Crystal	Symmetry	System	Method	Remark	ε(0/−) − E_v [eV]
ordered BeGeAs1.5P0.5	C2	arsenic vacancy	ML-r2SCAN with HSE06 band edges	further charges may be stable	0.74
Ag2VO2(AsO4)	P-1	Se on As's site	ML-r2SCAN with HSE06 band edges	further charges may be stable	2.32
ordered Sc0.5Al0.5N	Pmc2_1	carbon at the nitrogen position	ML-HSE06 hybrid DFT	further charges may be stable	1.58
InAlTe3 (indium aluminum telluride)	Cc	aluminum vacancy	ML-HSE06 hybrid DFT	further charges may be stable	0.40
La3AgO6 (lanthanum silver oxide)	P2/m	silver vacancy	ML-HSE06 hybrid DFT	further charges may be stable	1.40
LaZn3P3 (lanthanum zinc phosphide)	P6_3/mmc	lanthanum vacancy	ML-r2SCAN with HSE06 band edges	further charges may be stable	0.01
Ga2ZnGeN4	I-42m	carbon at the nitrogen position	ML-HSE06 hybrid DFT	further charges may be stable	1.30
Mn7O8 (manganese oxide)	Fm-3m	nitrogen at the oxygen position	ML-HSE06 hybrid DFT	further charges may be stable	0.76
Al4TaN5	P3m1	Ni on Ta's site	ML-HSE06 hybrid DFT	further charges may be stable	0.43
BiAgP2S6	P-31c	phosphorus vacancy	ML-r2SCAN+rVV10 with HSE06 band edges	further charges may be stable	1.31
Zn4Se3O	P-43m	oxygen vacancy	ML-DD-RSH-CAM	further charges may be stable	2.35
EuMg3B8F32	P1	arsenic at the fluorine position	ML-r2SCAN with HSE06 band edges	further charges may be stable	3.23
Ca6Rb2Si4O15	P2/c	silicon vacancy	ML-r2SCAN with HSE06 band edges	further charges may be stable	2.69
NaCuO	I4/mmm	interstitial H	ML-r2SCAN with HSE06 band edges	further charges may be stable	1.76
YSr7CsAs5P	C2	silicon at the arsenic position	ML-r2SCAN with HSE06 band edges	further charges may be stable	0.75
Sr3MnPtO6 (strontium manganese platinum oxide)	R-3c	manganese vacancy	ML-HSE06 hybrid DFT	further charges may be stable	0.74
yttrium phosphate	I4_1/amd	nitrogen at the oxygen position	ML-HSE06 hybrid DFT	further charges may be stable	2.85
AlAgSeS	Cc	magnesium at the aluminum position	ML-HSE06 hybrid DFT	further charges may be stable	0.18
RbPuGaS4	P21/m	Al on Ga's site	ML-r2SCAN+rVV10 with HSE06 band edges	further charges may be stable	1.65
Ga2SiSe	I-42d	Mg on Ga's site	ML-DD-RSH-CAM	further charges may be stable	0.59
ordered Ge0.25Si0.75	P-4m2	scandium at the germanium position	ML-HSE06 hybrid DFT	further charges may be stable	0.19
Ca3ZnPtO6 (calcium zinc platinum oxide)	Imm2	fluorine at the oxygen position	ML-r2SCAN with HSE06 band edges	further charges may be stable	2.13
AcCuPuO6 (actinium copper plutonium oxide)	C2	dysprosium at the actinium position	ML-HSE06 hybrid DFT	further charges may be stable; 4f levels left out	2.36
calcium fluoride	Fm-3m	fluorine vacancy	ML-r2SCAN with HSE06 band edges	further charges may be stable	8.51
ordered CdSi0.6Ge0.4As0.8P1.2	Pc	cadmium vacancy	ML-r2SCAN with HSE06 band edges	further charges may be stable	0.12
titanium cobalt antimonide	F-43m	tin at the antimony position	ML-r2SCAN with HSE06 band edges	further charges may be stable	0.05
AgCd2InSe4 (silver cadmium indium selenide)	I-42m	magnesium at the indium position	ML-r2SCAN+rVV10 with HSE06 band edges	further charges may be stable	0.04
CdSnF6 (cadmium tin fluoride)	R-3	iron at the tin position	ML-HSE06 hybrid DFT	further charges may be stable	2.73
BiHTe2O6	Cc	hydrogen vacancy	ML-r2SCAN+rVV10 with HSE06 band edges	further charges may be stable	0.80
ScWN3 (scandium tungsten nitride)	C2/c	interstitial nitrogen	ML-DD-RSH-CAM	further charges may be stable	2.30
CsKMgF4 (cesium potassium magnesium fluoride)	I4mm	sulfur at the fluorine position	ML-r2SCAN with HSE06 band edges	further charges may be stable	4.53